Within ML-r2SCAN+rVV10, melt-quenched amorphous B–Al–Si–O (23.6 at.% B, 8.5 at.% Al, 6.6 at.% Si and 61.3 at.% O) (remark: a learned potential made the glass) is found to have a modulus of elasticity in tension of 44.0 GPa.
Within ML-r2SCAN+rVV10, amorphous Ta70Zn16Al14 oxide (remark: a learned potential made the glass) is found to have a modulus of elasticity in tension of 96 GPa.
Within ML-r2SCAN+rVV10, amorphous Al58Si22La20 oxide (remark: a learned potential made the glass) is found to have a modulus of elasticity in tension of 102 GPa.
amorphous Ge36As19Sb7Se38 was studied in ML-r2SCAN+rVV10 (remark: a learned potential made the glass), where its modulus of elasticity in tension equals 30.8 GPa.
Within ML-r2SCAN+rVV10, melt-quenched amorphous Hf–La–Zr–O (18.2 at.% Hf, 10.2 at.% La, 6.7 at.% Zr and 65 at.% O) (remark: a learned potential made the glass) is found to have a modulus of elasticity in tension of 119 GPa.
amorphous Si40Al37P18B5 oxide was studied in ML-r2SCAN+rVV10 (remark: a learned potential made the glass), where its modulus of elasticity in tension equals 71 GPa.
Within ML-r2SCAN+rVV10, amorphous C55Si45 at 2.924 g/cm³ (remark: a learned potential made the glass) is found to have a modulus of elasticity in tension of 323 GPa.
Within ML-DFT-r2SCAN, amorphous Co48Fe23B22Mg7 (remark: a learned potential made the glass; the modulus is about 15% above a fully relaxed glass's) is found to have a modulus of elasticity in tension of 166 GPa.
Within ML-r2SCAN+rVV10, melt-quenched amorphous ZnSbSe (atomic ratio Zn:Sb:Se = 6:56:38) (remark: a learned potential made the glass) is found to have a modulus of elasticity in tension of 27.0 GPa.
melt-quenched amorphous Zr$_{21.7}$Si$_{11.7}$O$_{66.7}$ was studied in ML-r2SCAN+rVV10 (remark: a learned potential made the glass), where its modulus of elasticity in tension equals 107 GPa.
amorphous Hf67Nb28Si5 oxide was studied in ML-r2SCAN+rVV10 (remark: a learned potential made the glass), where its modulus of elasticity in tension equals 122 GPa.
Within ML-r2SCAN+rVV10, melt-quenched amorphous Sr–Mg–O–N (33.9 at.% Sr, 17.5 at.% Mg, 43.3 at.% O and 5.4 at.% N) (remark: a learned potential made the glass) is found to have a modulus of elasticity in tension of 65 GPa.